{"compound": "Sr6N3BrF2", "space_group": "P-3m1", "method": "ML-r2SCANh", "E_f [eV atom⁻¹]": -1.9}
{"compound": "bilayer of Pb₅Se₂I₆", "method": "ML-r2SCAN+rVV10", "remark": "this method failed a lab check", "work of separation [J/m2]": 0.22}